Rough figures, taken from calculations and perturbed at random.

What does approximate HSE06 + spin-orbit coupling give for the CBO (GaP relative to In₀.₃₁₂₅Al₀.₆₈₇₅P) of an InₓAl₁₋ₓP (x = 0.3125)/GaP heterostructure, (001) orientation, at the in-plane lattice constant of GaP? about 0.3 eV.
For interstitial H next to vanadium substituting for Si in 4H-SiC, the (+2/+1) charge transition level above the VBM expected from approximate HSE06 hybrid DFT is 0.7 eV.
Evaluating the ideal work of separation with unrelaxed surfaces for Mo₃Si on an a-ZrO₂ substrate (remark: a learned potential made the glass) with approximate r2SCAN meta-GGA gives 2.24 J/m².
Approximate r2SCAN+rVV10 with HSE06 band edges | a film of BaHfN₂(001) on SrCl₂(111) | CBO (BaHfN₂ relative to SrCl₂) | 0.22 eV
The short answer is that the approximate r2SCAN meta-GGA E_form(vacancy) for vanadium migration by the vacancy mechanism in Pt (Fm-3m, fcc, on Pt's site, paired with a vacancy of Pt) (remark: In r2SCAN the guest polarises the host, so that the supercell has 14 Bohr magnetons at the lowest form, and 4 at the saddle) is about 0.19 eV.
According to approximate HSE06 hybrid DFT, the (0/-2) charge transition level above the VBM for La substituting for Zr next to F substituting for O in monoclinic ZrO₂ (remark: at or just beyond a band edge in HSE06) equals about 5.3 eV.
Here the E_b (energy cost of separating the pair) for neutral pair from neutral constituents for La on Hf's site next to Si on Hf's site in HfZrO4 (Pc, an ordered alloy) is given by approximate HSE06 hybrid DFT as 0.6 eV.
The approximate HSE06 hybrid DFT value of the E_b (energy cost of separating the pair) for neutral pair from neutral constituents for Se substituting for As next to In substituting for Ga in zinc-blende GaAs is about -0.15 eV.
